Surrogate-model predictions

InGaZnO4 (P2/m), complex of substitutional Be on the Ga sublattice and a Na_i interstitial, an ordered alloy; surrogate HSE06; binding energy (Fermi level at the conduction band's bottom) 0.78 eV
diamond-cubic Ge (Fd-3m), Ni on Ge's site next to interstitial Ge; ML-HSE06; binding energy for Ni_Ge(-2) + Ge_i(+2) → Ni_Ge–Ge_i(0) 2.02 eV
α-Al2O3, nearest-neighbour configuration of one Ti atom in place of a host Al atom and substitutional Sc on the Al site; surrogate HSE06; energy lowering upon pairing, Sc_Al(-1) + Ti_Al(-1) → Sc_Al–Ti_Al(-2) 0.41 eV
rutile TiO2, Na_Ti-Co_i complex; ML-predicted HSE06; binding energy for Na_Ti(-3) + Co_i(+2) → Na_Ti–Co_i(-1) 0.63 eV
SnO (P4/nmm), +3 state of the Sb interstitial, tetragonal; ML-predicted HSE06; long-range migration barrier 1.06 eV
bulk hexagonal BN, Ca on B's site next to P on N's site; ML-predicted HSE06; binding energy evaluated at mid-gap 0.67 eV
polar orthorhombic HfO2, interstitial Au, q = 0; estimated HSE06; migration barrier 1.34 eV
zinc-blende CdTe, Si-on-Cd substitution as a nearest neighbour of Si on the Cd sublattice; surrogate HSE06 (remark: shallow levels aren't counted); depth of the +4/+2 level below the CBM 0.84 eV
cubic diamond (carbon), substitutional vanadium adjacent to substitutional Lu; estimated DFT-HSE06 (remark: shallow levels aren't counted); ε(1+/0) − Ev 2.12 eV
zinc-blende GaP (F-43m), F_P-O_P complex; ML-predicted HSE06; binding energy (positive if they attract) (F_P(0) + O_P(-1) → F_P–O_P(-1)) 0.86 eV
bixbyite Y2O3, Ga on Y's site next to a vacancy of O; surrogate HSE06 (remark: shallow levels aren't counted); ε(-1/-2) referenced to the valence band edge 5.1 eV
4H-SiC (P63mc), 1NN complex of interstitial Mn with Ga occupying one C site; ML-predicted HSE06; binding energy evaluated at the conduction band's bottom 0.4 eV
wurtzite GaN (P63mc), nearest-neighbour pair of one Fe atom in place of a host Ga atom and one Hf atom in place of a host Ga atom; surrogate HSE06; neutral-state association energy 1.14 eV
bixbyite Sc2O3, Co_i-Ni_i complex; ML-predicted HSE06 (remark: shallow levels aren't counted); +5/+4 level relative to the VBM 0.68 eV
β-Ga2O3, Cl at a site normally held by O paired with a single Mo atom replacing Ga at nearest-neighbour distance; estimated HSE06; pair binding energy (Cl_O(+1) + Mo_Ga(+3) → Cl_O–Mo_Ga(+4)) -1.36 eV
orthorhombic YF3, W atom at an interstitial site, q = +4; ML-estimated r2SCAN; migration energy 2.13 eV